Machine-learning estimates for possibly hypothetical materials (not simulated directly):

We ran ML-r2SCAN+rVV10 on amorphous Hf68Ni17Si15 oxide (remark: a learned potential made the glass) and found that its formation energy per atom (E_form) is -3.40 eV per atom.